ML estimates for possibly hypothetical materials.

AgGaTe2(101) (I-42d) deposited on AlAs(100) (F-43m); ML-r²SCAN+rVV10 with HSE06 band edges; barrier height for holes going from AgGaTe2 to AlAs: 0.47 eV
film of TiV on SiO2; ML-r2SCAN meta-GGA (remark: a learned potential made the glass; this method failed a lab check); Φ_m,eff: 3.77 eV
samsonite (Ag4MnSb2S6), vacant Ag site; ML-r²SCAN+rVV10 with HSE06 band edges (remark: further charges may be stable); (−/0) thermodynamic transition level above the valence band edge: 0.08 eV
SrMoO4(001) (I41/a) with a TiSe2(0001) (P-3m1) overlayer; ML-r²SCAN+rVV10 with HSE06 band edges (remark: this method failed a lab check); E_c − E_F at the interface: 2.50 eV
As3 P1 S3 Se1 Y8 (space group R-3m, rhombohedral); ML-DFT-LDA; bulk modulus K: 96 GPa
Tl(0001)/zircon-type YVO4(100) interface; ML-r²SCAN+rVV10 (remark: this method failed a lab check); ideal work of separation: 0.45 J/m^2
P63/mmc Mg(0001) on Pnma LaCrO3(110); ML-r²SCAN+rVV10 with HSE06 band edges (remark: this method failed a lab check); E_c − E_F at the interface: 1.52 eV
Al7 O28 Sc1 Si8 (space group P-421c, tetragonal); ML-r²SCAN, quasi-harmonic to first order; r²SCAN orientation-averaged coefficient of linear thermal expansion at 300 K: 1.3 10⁻⁶/K
In0.625Al0.1875Ga0.1875As/In0.5Ga0.5As0.8125P0.1875 on In0.75Al0.25As(001); ML-HSE06 + SOC (remark: this method failed a lab check); barrier height for holes going from In0.625Al0.1875Ga0.1875As to In0.5Ga0.5As0.8125P0.1875: -0.11 eV
Ga7 V10(10-10) surface (space group P-31m, trigonal); ML-r2SCAN meta-GGA; electron work function: 4.56 eV
Ag1 B3 O5 (space group Pna21, orthorhombic); ML-HSE06 hybrid DFT; predicted VBM–CBM gap: 4.40 eV
Ca1 O4 Zn3(011) surface (space group Amm2, orthorhombic); ML-r2SCAN meta-GGA; ionisation energy: 5.04 eV
C12H16N2O4Se (space group C2, monoclinic), Ru dopant on a H site; an ML model of the study of a defect (r²SCAN, against HSE06's band edges) (remark: further charges may be stable); ΔH_f of the defect at E_F = E_VBM + E_g/2 in its most favorable growth limit: 4.57 eV
Na4Sc3NpS8 (space group R-3m), Np vacancy; ML-HSE06 hybrid DFT (remark: further charges may be stable); (−/0) thermodynamic transition level above the valence band edge: 0.40 eV
ScRhIrGa (space group F-43m); ML-r2SCAN meta-GGA; shear elastic modulus: 92 GPa
a-Ge14P7Te79; ML-r²SCAN+rVV10 (remark: a learned potential made the glass); formation energy: 0.11 eV atom⁻¹